These calculated values have been blurred a little, so none is exact.

This section concerns P63mc CdSe(10-10) on P42/mnm SnO2(110), whose conduction band discontinuity ΔEc (positive if higher in CdSe) in approximate r2SCAN+rVV10 with HSE06 band edges is 0.76 eV.
In the approximate DFT-r2SCAN description of substitutional W on the Hf site neighboring substitutional F on the O site (W_Hf–F_O) in ordered Hf0.5Zr0.5O2 (Pc, an ordered alloy) (remark: some electrons of F_O–W_Hf(-2) may be the host's own; some electrons of F_O–W_Hf(-5) may be the host's own; F_O–W_Hf(-5) may not be converged), the transition level ε(2−/5−) measured from the VBM is about 3.81 eV.
The approximate DFT-r2SCAN data give the E_bind ((Mg_B-Mg_B)^{×} from Mg_B^{×} + Mg_B^{×}, positive = bound) for substitutional Mg on the B site neighboring substitutional Mg on the B site (Mg_B–Mg_B) in h-boron nitride (P63/mmc) (remark: Mg_B–Mg_B can rearrange into a lower defect) as about 1.70 eV.
Method: approximate HSE06 with spin–orbit coupling; property: valence band discontinuity ΔEv (positive if higher in Al0.6875Ga0.3125P); structure: the AlxGa1−xP (x = 0.6875)–InxAl1−xP (x = 0.25) heterointerface on Al0.6875Ga0.3125P(001); value: about -0.04 eV.
Going by approximate DFT-HSE06, the transition level ε(0/1−) measured from the VBM for substitutional Sc on the Zr site neighboring substitutional Ge on the Zr site (Sc_Zr–Ge_Zr) in monoclinic zirconium oxide (P21/c) should be about 1.06 eV.
Note that the approximate r2SCAN with HSE06 band edges electron injection barrier for NiSi2 on a Si(111) substrate (remark: this method failed its lab check) is about 1.0 eV.
[approximate DFT-r2SCAN] The strongest segregation energy for aluminum containing dissolved niobium at 500 kelvin is about -0.57 eV.
The approximate DFT-r2SCAN result for the three-dimensional diffusion barrier (upper limit) of Ca_i diffusion in ordered ferroelectric Hf0.5Zr0.5O2 (2+ charge state) (remark: r2SCAN's barrier changed by +0.34 eV from the smaller supercell to the larger, so it may not be converged in the cell's size) is about 2.2 eV.
In this work, the E_seg per defect for the Ru (11-24) grain boundary with C at interstitial site 2 at the approximate r2SCAN (Ansatz, on a learned potential's structure, mesh ang: 32) level is -1.3 eV.
Modelling vacancy-mediated Co diffusion on the Ru sublattice in ruthenium metal with approximate DFT-r2SCAN, one finds that the Arrhenius activation energy for diffusion is 4.7 eV.
Note on the Si1−xGex (x = 0.96875)–AlAs heterointerface on Ge(110): valence band discontinuity ΔEv (positive if higher in Si0.03125Ge0.96875) with approximate HSE06 with spin–orbit coupling is 1.10 eV.
Q: What is the approximate DFT-r2SCAN E_seg per defect for the Ru (21-30) GB with S_i (site 1) + C_Ru (loose site)? A: about -1.0 eV.
Density functional theory with approximate DFT-HSE06 puts the E_bind (neutral pair from neutral constituents, positive = bound) for substitutional Zr on the Hf site neighboring substitutional Sc on the Hf site (Zr_Hf–Sc_Hf) in monoclinic hafnium dioxide at -0.29 eV.
The approximate DFT-HSE06 functional places the E_bind ((F_O-N_O)^{••••••••} from F_O^{•} + N_O^{•••••••}, positive = bound) for substitutional N on the O site neighboring substitutional F on the O site (N_O–F_O) in anatase (titania) (remark: F_O–N_O(+8) may not be converged; the host may rearrange around N_O(+7); N_O(+7) may not be converged) at -1.28 eV.
In the approximate r2SCAN with HSE06 band edges description of Zr2Pd on an InAlAs2(110) substrate (remark: this method failed its lab check), the hole injection barrier is about 0.85 eV.
